Surrogate-model predictions

{"compound": "HfZrO4", "space_group": "Pc", "system": "vacancy of Hf next to a vacancy of Hf, an ordered alloy", "method": "ML-estimated HSE", "remark": "shallow levels aren't counted", "E(-2/-3) - E_VBM [eV]": 2.04}
{"compound": "β-N4Si3", "space_group": "P63/m", "system": "pair made of hafnium on the silicon site and arsenic on the silicon site", "method": "ML-predicted HSE", "remark": "shallow levels aren't counted", "E(-2/-3) - E_VBM [eV]": 4.99}